Surrogate-model predictions

P63/mmc Mg(0001) on I41/amd SrCu2O2(100) by ML-predicted r2SCAN+rVV10 (remark: this method failed a lab check: work of separation) => W_sep 0.99 J m⁻²